Estimates, from a fitted model

Columns: ML-estimated formation enthalpy [eV/atom]; ML-estimated Debye temperature [K]; ML-estimated maximum zone-centre phonon frequency [cm⁻¹]
O17Si4: -1.55 340 1284
Mg0.18Fe0.82O: -1.77 510 529
EuFe: 0.01 180 204
PtSi5: -0.23 450 456
IrN7Sm3: -0.94 390 982
SrGa3.96Ge0.04: -0.40 270 227
P2S3: -0.25 230 557
CCu2: 0.46 400 736